ML estimates for real and hypothetical materials

When Ba3LaIrO6 [R-3c] is calculated with ML-r2SCAN shifted to the HSE06 gap, the refractive index nc at 589 nm is 2.31.
We ran ML-r2SCAN+rVV10 shifted to the HSE06 gap on Ba₂Zn₂As₂O [P6₃/mmc] and found that its refractive index nc at 589 nm is 3.06.
We ran ML-r2SCAN+rVV10 shifted to the HSE06 gap on Ca₅Sb₄ [Cmce] and found that its refractive index nc at 589 nm is 3.99.
When KNa₂GaO₃ [Pnma] is calculated with ML-r2SCAN shifted to the HSE06 gap, the refractive index nc at 589 nm is 1.68.
We ran ML-r2SCAN shifted to the HSE06 gap on Na₃Ca₃GaSb₄ [P6₃mc] and found that its refractive index nc at 589 nm is 3.58.
We ran ML-r2SCAN+U shifted to the HSE06 gap on AlTi₂O₅ [Cmcm] and found that its refractive index nc at 589 nm is 1.70.
We ran ML-r2SCAN+rVV10 shifted to the HSE06 gap on K2TlCl3 [Pnma] and found that its refractive index nc at 589 nm is 1.79.
We ran ML-r2SCAN shifted to the HSE06 gap + spin-orbit coupling on Sr₁₀(PO₄)₆S [P3̄] and found that its refractive index nc at 589 nm is 1.73.